None of the values below was calculated or measured; each is a machine-learned estimate of what the named method would yield. Some random noise has been added.

Estimated work of separation after relaxation for an overlayer of Ag(111) on Hf-ended HfB2(0001) (aluminium diboride structure) with 8.4 N atoms per square nanometre at the buried interface (remark: this method has passed no lab check, and failed one on pairs that react) (surrogate r2SCAN+rVV10): 1.3 J/m2.
We report the surrogate HSE06 neutral-state binding energy for the nearest-neighbour pair of Si on the O sublattice and the Ru interstitial in rutile GeO2 as 3.21 eV.
Question: For a vacancy with one Ge and one C on neighbouring lattice sites in Si (Fd-3m) (remark: all defects neutral), what is the total binding energy in surrogate HSE06? Answer: 0.9 eV.
The value we adopt for the surrogate HSE06 defect binding energy (pair and separate parts all uncharged, positive means bound) of the centre in Al2O3 (C2/m) resulting from the capture of one Na atom in an interstitial position by an empty Al lattice site is 8.7 eV.
Method: surrogate HSE06; property: defect-defect binding energy; structure: an extra Pt atom between lattice sites immediately neighbouring S on the Si sublattice in Si (Fd-3m) (remark: all defects neutral); value: 1.3 eV.
Estimated segregation energy per dopant atom for one Al atom in place of a host Si atom at the Si(001) face beneath a layer of ZrW2 (remark: an idealized interface) (surrogate r2SCAN): -1.3 eV.
In surrogate HSE06, the capture energy (drop in energy on adding one neutral interstitial to the neutral cluster) associated with the vacancy-centred Mg4V cluster in silicon with an interstitial Co atom attached is about 2.5 eV.
The table lists the surrogate r2SCAN relaxed adhesion energy (work per area to split the interface, minimized over which surface keeps the impurity) for the Os(0001)-on-ZrO2(101) (tetragonal zirconia structure) interface carrying an amount of Si equivalent to 3/4 ML (remark: not checked against measurements) as 1.43 J/m².
Note on SiGe, ordered as zinc blende (the real alloy is random) containing a single Ge vacancy and the Cd-on-Ge substitution as nearest neighbours: association energy (energy released on pairing, with all species neutral) with surrogate HSE06 is 2.23 eV.
For reference, the surrogate r2SCAN work of adhesion (energy per area to part the interface into relaxed surfaces, leaving the impurity where the energy is lower) for the Nb(110)-on-Ti-ended Mn5Si3-type Ti5Si3(0001) interface carrying 4.9e14 atoms/cm² of Ti (remark: not checked against measurements) is 3.52 J/m².
The surrogate r2SCAN number for the bulk-to-interface segregation energy of the Be-on-Si substitution at the Si(110) face beneath a layer of Er (hcp) (remark: an idealized interface) is -3.18 eV.
For reference, the surrogate HSE06 total neutral-cluster binding energy for a cluster of three Be and one Bi substituted next to a vacancy in germanium is about 4.0 eV.
The surrogate r2SCAN data give the energy of segregation (dopant at the optimal interface site minus dopant in the semiconductor) for one vanadium atom in an interstitial position at the buried interface of Ta3Sn (relaxed from COD 4123983)-covered Si(110) (remark: an idealized interface) as -2.2 eV.
The surrogate HSE06 result for the pair stabilization energy (energy saved by combining two neutral defects into a neutral complex) of silicon containing a single Fe interstitial and a single S interstitial as nearest neighbours is 1.3 eV.
Applied to the 1NN complex of substitutional Co on the Si site with Ag occupying one Si site in SiGe, ordered as zinc blende (the real alloy is random), surrogate HSE06 gives the neutral complex binding energy as 0.3 eV.
With surrogate HSE06, the interstitial-to-cluster binding energy for the complex formed when Nb at an interstitial site joins a vacant site bordered by one In in substitutional positions in silicon (remark: all defects neutral) is about 2.06 eV.
